Wherever a method is named below, the value is a machine-learned estimate of what it would give, not a calculation or measurement. Some random noise has been added.

When an extra Sc atom between lattice sites sitting between the IrGe film and the Si(111) surface (remark: an idealized interface) is treated with ML-predicted r2SCAN, the dopant segregation energy (best interface site relative to the semiconductor interior, negative if the interface is preferred) is -4.19 eV.
In the ML-predicted HSE06 description of a defect pair in rutile GeO2 with an interstitial Sc atom next to O at an interstitial site, the defect-pair binding energy (all species neutral, positive for attraction) is 2.5 eV.
Q: What is the ML-predicted r2SCAN+rVV10 relaxed adhesion energy (work per area to split the interface, minimized over which surface keeps the impurity) for AgMg(110) on ZrO2(111) (baddeleyite structure) with 3.4e14 Cr atoms per square centimetre between them (remark: this method failed a lab check: a work of adhesion's change between two substrates)? A: 0.97 J/m2.
[ML-predicted HSE06] The incremental binding energy (separate cluster and interstitial minus the combined complex, all neutral) for an interstitial C atom held at a dopant-vacancy complex of composition Si3V in germanium is 5.20 eV.
At the ML-predicted HSE06 level, the defect-defect binding energy for the nearest-neighbour pair of Y occupying one Si site and one P atom in place of a host Si atom in SiGe (remark: all defects neutral) is 1.32 eV.
Q: What is the ML-predicted HSE06 binding energy (separated minus paired, all defects neutral) for a single Al atom replacing Si next to a substitutional Pd atom in silicon? A: 0.7 eV.
Within the ML-predicted r2SCAN+rVV10 approximation, the relaxed work of separation (cost per unit area of detaching the film, with the impurity on the more favourable face) for the interface between TiN(001) and CrB-type VB(111) containing 4.8 atoms/nm² of H (remark: this method has passed no lab check, and failed one on pairs that react) takes the value 1.24 J/m².
The entry for a defect pair in ZnTe (F-43m) with one Br atom in place of a host Te atom next to the Zn interstitial records the ML-predicted HSE06 pair binding energy (neutral charge states, negative if unbound) as about 0.6 eV.
The ML-predicted r2SCAN result for the interfacial work of separation of a film of Cr(110) on A-type sesquioxide-type La2O3(0001) with 2.8 atoms/nm² of Si at the interface (remark: not checked against measurements) is 1.3 J/m².
Applied to monolayer MoTe2 containing the Cd-on-Te substitution and the As_Mo substitutional defect as nearest neighbours (remark: all defects neutral), ML-predicted HSE06 gives the pairwise binding energy as 1.89 eV.
For a system consisting of the Ag interstitial at an interface site in the Hf5Ge3/SiGe(001) stack (remark: an idealized interface), the ML-predicted r2SCAN minimum segregation energy (interface minus semiconductor interior, at the most favourable site) is -2.3 eV.
Applied to an extra Zr atom between lattice sites at the boundary between Si(001) and a film of Rh2Sb (remark: an idealized interface), ML-predicted r2SCAN gives the interface segregation energy (referenced to the dopant inside the semiconductor, negative if the best interface site attracts it) as -2.07 eV.
If ML-predicted r2SCAN is used for a single Co interstitial at the buried interface of Rh-covered Si(001) (remark: an idealized interface), the resulting segregation energy per dopant atom is -1.7 eV.
